Machine-learning estimates, not calculations

- m-HfO2, Ca in place of one Hf atom paired with a Be_i interstitial: surrogate HSE06 defect-pair binding energy for Ca_Hf(0) + Be_i(+2) → Ca_Hf–Be_i(+2) 0.34 eV
- wurtzite GaN, complex of an As_Ga substitution and a Be_i interstitial: ML-predicted HSE06 neutral binding energy 1.45 eV
- diamond cubic Si, Sb occupying one Si site with a single Li interstitial as its nearest neighbour: ML-estimated HSE06 binding energy when E_F lies at the valence band's top -0.4 eV
- m-zirconia, nitrogen interstitial complexed with a vanadium interstitial: ML-HSE association energy for (N_i–vanadium_i)⁺² formed from N_i⁰ + vanadium_i⁺² (energy released on pairing) 1.46 eV